Surrogate-model predictions

tetragonal CoSn2(110) on a tetragonal Ni2B(110) substrate | ML-predicted r2SCAN+rVV10 | work of separation 3.28 J/m²
monoclinic Pd5B2(201) on a cubic C(111) substrate | ML-predicted r2SCAN+rVV10 (remark: this method failed a lab check: work of separation) | work of separation 4.14 J/m²
monoclinic V2O5(001) on a rhombohedral Ga2O3(01-12) substrate | ML-predicted r2SCAN+rVV10 | work of separation 0.23 J/m²
tetragonal Bi2O2Te(112) on a rhombohedral NaErS2(0001) substrate | ML-predicted r2SCAN+rVV10 | work of separation 0.62 J/m²
cubic Sr3SnO(100) on a cubic V3Si(100) substrate | ML-predicted r2SCAN+rVV10 | work of separation 1.89 J/m²
tetragonal W2B(211) on a rhombohedral NaYS2(10-14) substrate | ML-predicted r2SCAN+rVV10 (remark: this method failed a lab check: work of separation) | work of separation 1.62 J/m²
fcc Au(110) on a monoclinic PrCuS2(001) substrate | ML-predicted r2SCAN+rVV10 (remark: this method failed a lab check: work of separation) | work of separation 1.13 J/m²
cubic ScAl3(110) on a fcc Ag(100) substrate | ML-predicted r2SCAN+rVV10 | work of separation 2.28 J/m²